Tl2CdSnTe4 (I-42m, #121) by ML-r²SCAN -> mean electron mass 0.32 m_e